Estimated by a model fitted to DFT

Compound  Theory  Remark  Ideal work of separation (W_sep) [J m-2]
NiAl (110) (Pm-3m)/LuVO4 (110) (I41/amd)  estimated r2SCAN+rVV10  this method failed a lab check: work of separation  0.78
Pnma MoGe2(100) on P63mc BeO(10-10)  estimated r2SCAN+rVV10  this method failed a lab check: work of separation  0.48
MgO (100) (Fm-3m)/AlO2H (100) (Pnma)  estimated r2SCAN+rVV10  -  0.63
NiB (010) (Cmcm)/Sn (110) (I41/amd)  estimated r2SCAN+rVV10  -  1.75
R-3c LaAlO3(10-14) on Pnma ScAlO3(001)  estimated r2SCAN+rVV10  -  3.36
Fm-3m LaN(100) on Pca21 PtGeSe(010)  estimated r2SCAN+rVV10  -  0.93
Fddd SrN6(001) on P-3m1 MgI2(0001)  estimated r2SCAN+rVV10  -  0.14
Nb3Pt (110) (Pm-3n)/PrHg (110) (Pm-3m)  estimated r2SCAN+rVV10  -  3.01
W5Si3 (110) (I4/mcm)/Zr5Ge3 (10-10) (P63/mcm)  estimated r2SCAN+rVV10  -  3.92
Ba2PbO4 (110) (I4/mmm)/SnO2 (101) (P42/mnm)  estimated r2SCAN+rVV10  -  1.71
NaTlO2 (10-14) (R-3m)/RbCl (100) (Fm-3m)  estimated r2SCAN+rVV10  -  0.34
YSi (010) (Cmcm)/Ag2F (01-11) (P-3m1)  estimated r2SCAN+rVV10  -  2.62